Machine-learning estimates, not calculations

Calculations on Fd-3m LaMg2(100) on R-3m LiPb(10-11) with ML-estimated r2SCAN+rVV10 yield an ideal work of separation (W_sep) of 1.68 J m⁻².
With ML-estimated r2SCAN+rVV10, we obtain for cubic ScAl3 (110)/cubic Ag3PO4 (110) (remark: this method failed a lab check: work of separation) an ideal work of separation (W_sep) of 3.32 J m⁻².
Calculations on face-centered cubic Ni (100)/tetragonal NbP (001) with ML-estimated r2SCAN+rVV10 yield an ideal work of separation (W_sep) of 4.54 J m⁻².
Calculations on P63/mmc Hf(0001) on R-3m Sr2NI(0001) with ML-estimated r2SCAN+rVV10 (remark: this method failed a lab check: work of separation) yield an ideal work of separation (W_sep) of 0.56 J m⁻².
With ML-estimated r2SCAN+rVV10, we obtain for hexagonal TaB2 (0001)/rhombohedral ZnSnF6 (11-20) (remark: this method failed a lab check: work of separation) an ideal work of separation (W_sep) of 1.84 J m⁻².
Calculations on hexagonal Zr (10-10)/orthorhombic SrH2 (100) with ML-estimated r2SCAN+rVV10 (remark: this method failed a lab check: work of separation) yield an ideal work of separation (W_sep) of 1.72 J m⁻².
Calculations on tetragonal Nb4O5 (100)/cubic TiNiSn (110) with ML-estimated r2SCAN+rVV10 (remark: this method failed a lab check: work of separation) yield an ideal work of separation (W_sep) of 3.02 J m⁻².
Calculations on Pm-3m LiTl(111) on I41md NbP(001) with ML-estimated r2SCAN+rVV10 yield an ideal work of separation (W_sep) of 2.41 J m⁻².
Calculations on bcc Na (100)/tetragonal Hf5Te4 (110) with ML-estimated r2SCAN+rVV10 yield an ideal work of separation (W_sep) of 0.5 J m⁻².
Calculations on hexagonal Cr2AlC (10-10)/tetragonal BaTiO3 (110) with ML-estimated r2SCAN+rVV10 (remark: this method failed a lab check: work of separation) yield an ideal work of separation (W_sep) of 1.2 J m⁻².
Calculations on cubic Pd3Sn (111)/β-TeO3 (0001) with ML-estimated r2SCAN+rVV10 (remark: this method failed a lab check: work of separation) yield an ideal work of separation (W_sep) of 2.48 J m⁻².
With ML-estimated r2SCAN+rVV10, we obtain for P-3m1 Ni2In3(01-11) on Immm V3B4(001) an ideal work of separation (W_sep) of 3.8 J m⁻².
With ML-estimated r2SCAN+rVV10, we obtain for cubic Cu3TaSe4 (110)/hexagonal ZnO (11-20) an ideal work of separation (W_sep) of 0.78 J m⁻².
Calculations on C15 YRh2 (111)/rhombohedral Ba3Nb2O8 (0001) with ML-estimated r2SCAN+rVV10 (remark: this method failed a lab check: work of separation) yield an ideal work of separation (W_sep) of 1.34 J m⁻².
Calculations on cubic Ar (100)/tetragonal Cs2HgO2 (110) with ML-estimated r2SCAN+rVV10 yield an ideal work of separation (W_sep) of 0.1 J m⁻².
Calculations on rock-salt PaN (111)/6H SiC (0001)B with ML-estimated r2SCAN+rVV10 (remark: this method failed a lab check: work of separation) yield an ideal work of separation (W_sep) of 4.69 J m⁻².